Surrogate-model predictions

- P-3m1 Ni2In3(10-10) on Pmmn Cu3Sn(001): ML-estimated r²SCAN+rVV10 work per unit area to separate the interface into two free surfaces 2.7 J m⁻²
- Cu(111) on MgAl₂O₄(001): ML-estimated r²SCAN+rVV10 (remark: this method failed a lab check: a work of adhesion's change between two substrates) reversible work per unit area to separate the interface into two free surfaces 0.75 J m⁻²
- Tc(101̄0) [P6₃/mmc] on V₃B₂(100) [P4/mbm]: ML-estimated r²SCAN+rVV10 work per unit area to separate the interface into two free surfaces 5.73 J m⁻²
- WTe₂(001) [Pmn2₁] on LaMg₂(111) [Fd3̄m]: ML-estimated r²SCAN+rVV10 work per unit area to separate the interface into two free surfaces 1.33 J m⁻²